{"compound": "Co3Ba electrode on a-HfSiO4", "method": "ML-r²SCAN", "remark": "a learned potential made the glass; this method failed a lab check", "metal gate effective work function [eV]": 3.6}
{"compound": "V5CoSn3", "space_group": "P63/mcm", "method": "ML-r2SCAN, quasi-harmonic to first order", "direction-averaged linear expansion coefficient α_L(300 K) computed with the r2SCAN functional [×10⁻⁶ K⁻¹]": 12}
{"compound": "MnCoMg30O32", "space_group": "P4/mmm", "method": "ML-r2SCAN+U", "remark": "without LO-TO splitting", "highest optical phonon frequency at Γ [cm⁻¹]": 639}
{"compound": "P2Te3O11", "space_group": "P2_1/c", "system": "P vacancy (V_{P}), in the growth that favours it most", "method": "ML-r2SCAN with HSE06 band edges", "remark": "further charges may be stable", "formation energy with the Fermi level at midgap [eV]": 4.0}
{"compound": "Cl2Re2Hf(110)", "space_group": "I4/mmm", "method": "an ML model of the study of adsorption in HSE06+D4 (starting from r2SCAN's structures)", "hydrogen adsorption energy E_ads at the HSE06-D4 level [eV]": -0.4}
{"compound": "cubic YPt3(110) on an orthorhombic K2PtS2(001) substrate", "method": "ML-r2SCAN+rVV10 with HSE06 band edges", "remark": "this method failed a lab check", "Schottky barrier height for electrons [eV]": 0.6}
{"compound": "GaN with an a-Al0.9Er0.1O1.5 overlayer", "method": "ML-r2SCAN with hybrid band edges", "remark": "a learned potential made the glass; this method failed a lab check; 4f levels left out", "CBO (Al0.9Er0.1O1.5 relative to GaN) [eV]": 2.5}
{"compound": "Ba2NbN3", "space_group": "C2/c", "method": "ML-HSE", "predicted band gap E_g [eV]": 3.0}
{"compound": "Ca2LaGe6Ir6(110)", "space_group": "Cmm2", "method": "ML-r²SCAN", "surface energy γ [J m⁻²]": 1.4}
{"compound": "MoMg3N4", "space_group": "C2", "method": "ML-evGW0", "predicted band gap E_g [eV]": 2.8}
{"compound": "largely disordered RhMg on amorphous HfO2", "method": "ML-r²SCAN", "remark": "a learned potential made the glass; this method failed a lab check", "metal gate effective work function [eV]": 4.0}
{"compound": "Zr2Mg2SbAs3", "space_group": "C2", "system": "Mg vacancy (V_{Mg})", "method": "ML-r2SCAN with HSE06 band edges", "remark": "further charges may be stable", "acceptor ionization energy (0/-1) [eV]": 0.1}
{"compound": "cubic TiN(100) on a trigonal Sm2O2S(01-11) substrate", "method": "ML-r2SCAN+rVV10 with HSE06 band edges", "remark": "this method failed a lab check; 4f levels left out", "Schottky barrier height for electrons [eV]": 0.8}
{"compound": "cubic Fe3O4(111) on a NaCl-type KI(100) substrate", "method": "ML-r2SCAN+rVV10 with HSE06 band edges", "remark": "this method failed a lab check", "Schottky barrier height for electrons [eV]": 2.0}
{"compound": "InP/AlAs0.6875Sb0.3125 heterostructure on a (110) Cd0.4375Mg0.5625S substrate", "method": "ML-HSE06+SOC", "remark": "this method failed a lab check", "CBO (AlAs0.6875Sb0.3125 relative to InP) [eV]": 0.3}
{"compound": "amorphous Zn74Cu14Ge12 oxide", "method": "ML-r2SCAN with HSE06's shift", "remark": "a learned potential made the glass; this method failed a lab check", "predicted Tauc optical gap [eV]": 2.5}